Estimated by a model fitted to DFT

| Formula | Functional | Remark | Result |
|---|---|---|---|
| orthorhombic TiSi (210) on zircon-type CaCrO$_4$ (110) | ML-r2SCAN+rVV10 | this method failed a lab check: work of separation | ideal work of separation (W$_{sep}$) 1.13 J m-2 |
| L10 NbIr (100) on AlB2-type YSi$_2$ (11$\bar{2}$0) | ML-r2SCAN+rVV10 | - | ideal work of separation (W$_{sep}$) 3.67 J m-2 |
| hcp Lu (10$\bar{1}$0) on trigonal CaMg$_2$As$_2$ (0001) | ML-r2SCAN+rVV10 | this method failed a lab check: work of separation | ideal work of separation (W$_{sep}$) 1.66 J m-2 |
| Fm-3m Co(111) on P63mc ZnS(0001)A | ML-r2SCAN+rVV10 | this method failed a lab check: work of separation | ideal work of separation (W$_{sep}$) 1.53 J m-2 |
| zinc-blende ZnTe (110) on α-SrTa$_2$O$_6$ (001) | ML-r2SCAN+rVV10 | - | ideal work of separation (W$_{sep}$) 0.45 J m-2 |
| orthorhombic FeB (110) on rhombohedral RbHoSe$_2$ (10$\bar{1}$4) | ML-r2SCAN+rVV10 | this method failed a lab check: work of separation | ideal work of separation (W$_{sep}$) 1.11 J m-2 |
| cubic Ge (111) on monoclinic Gd$_3$BiO$_3$ (20$\bar{1}$) | ML-r2SCAN+rVV10 | - | ideal work of separation (W$_{sep}$) 2 J m-2 |
| Pm-3m CoAl(100) on Pm-3m YZn(100) | ML-r2SCAN+rVV10 | - | ideal work of separation (W$_{sep}$) 4.34 J m-2 |
| cubic LuS (100) on orthorhombic YCuS$_2$ (100) | ML-r2SCAN+rVV10 | this method failed a lab check: work of separation | ideal work of separation (W$_{sep}$) 0.96 J m-2 |
| orthorhombic Pd$_3$S (001) on cubic HfRu (110) | ML-r2SCAN+rVV10 | - | ideal work of separation (W$_{sep}$) 3.41 J m-2 |
| cubic Nb$_3$Sn (111) on pyrochlore Bi$_2$Ru$_2$O$_7$ (111) | ML-r2SCAN+rVV10 | - | ideal work of separation (W$_{sep}$) 4.12 J m-2 |
| cubic YSb (100) on orthorhombic Cu$_3$Sn (001) | ML-r2SCAN+rVV10 | - | ideal work of separation (W$_{sep}$) 1.13 J m-2 |
| cubic ZrMo$_2$ (100) on sulvanite-type Cu$_3$VSe$_4$ (100) | ML-r2SCAN+rVV10 | this method failed a lab check: work of separation | ideal work of separation (W$_{sep}$) 2.88 J m-2 |
| La (001) on wurtzite-type ZnO (11$\bar{2}$0) | ML-r2SCAN+rVV10 | this method failed a lab check: a work of adhesion's change between two substrates | separation work 2.29 J m-2 |
| P63/mmc V2AlC(0001) on Pn-3m Cu2O(111) | ML-r2SCAN+rVV10 | this method failed a lab check: work of separation | ideal work of separation (W$_{sep}$) 3.91 J m-2 |
| R-3c InF3(0001) on P3121 AlAsO4(0001) | ML-r2SCAN+rVV10 | - | ideal work of separation (W$_{sep}$) 1.29 J m-2 |